According to ML-r2SCAN+U, Co₃Ti₄Pu₃Rb₅Cl₃₀ (space group P312) has a predicted least direct gap of 0.90 eV.